Neural-network predictions for real and hypothetical materials (not calculations).

According to ML-HSE06, CoIn6O12 (space group Fmmm) has a predicted E_gap of 1.29 eV.
At the ML-HSE06 level, Ca3MgZn8 (space group R3m) shows a predicted E_gap of 0.00 eV.
According to ML-HSE06, Tl2GeBr4 (space group C2/m) has a predicted E_gap of 2.24 eV.
At the ML-HSE06 level, OS7Te8Zr8 (space group P3m1) shows a predicted E_gap of 0.04 eV.
According to ML-HSE06, BiNaS3Yb (space group C2/m) has a predicted E_gap of 0.98 eV.
According to ML-HSE06, AuBr10Sb2Tl (space group P1) has a predicted E_gap of 1.93 eV.
At the ML-HSE06 level, NaSm2Te3 (space group C2/m) (remark: 4f levels left out) shows a predicted E_gap of 0.00 eV.
At the ML-HSE06 level, Ba2Li3N4Ta (space group C2/c) shows a predicted E_gap of 3.41 eV.
At the ML model of an optimally tuned hybrid with spin-orbit coupling level, layered perovskite rubidium lanthanum tantalate shows a predicted E_gap of 4.56 eV.
According to ML-HSE06, Sb2Ti5Zn (space group I4/mcm) has a predicted E_gap of 0.00 eV.
According to ML-HSE06, Br6Ca2Ru (space group C2/m) has a predicted E_gap of 3.13 eV.
According to ML-GW (G0W0@r²SCAN), Ti4Sn2O9 (space group C2) has a predicted E_gap of 1.35 eV.